A fitted model's guesses for known or invented materials (not simulated directly)

Crystal & Space group & Theory & Imaginary part of the interband dielectric function at 0.75 eV \\
\hline
Ca$_{5}$Ga$_{2}$Co$_{3}$Sn & P$\bar{6}$m2 & ML-r2SCAN & 29.0 \\